Approximate values: calculated results with some random noise added.

For a (21-30) grain boundary in Ru with C substituted at the large-volume site, the approximate DFT (r2SCAN) segregation energy per point defect is about 1.35 eV.
Approximate DFT (r2SCAN) predicts the E_bind (F_N^{0} + P_N^{0} → (F_N–P_N)^{0}, energy released on pairing) for a defect pair of N-site P and N-site F (P_N–F_N) in wurtzite GaN to be 0.80 eV.
If approximate r2SCAN+rVV10 with HSE06 band edges is used for orthorhombic PbO(100)/tetragonal PtS(112), the resulting barrier height for electrons going from the substrate to the film is 0.7 eV.
For the W_sep (unrelaxed) for crystalline NiRh on amorphous Al2O3 (remark: a learned potential made the glass), the approximate DFT (r2SCAN) value is about 1.11 J/m^2.
If you need the metastable (-/0) level's depth below the conduction band minimum for a defect pair of P-site O and Ga-site Cd (O_P–Cd_Ga) in zinc-blende GaP (F-43m), approximate hybrid DFT (HSE06) gives 0.74 eV.
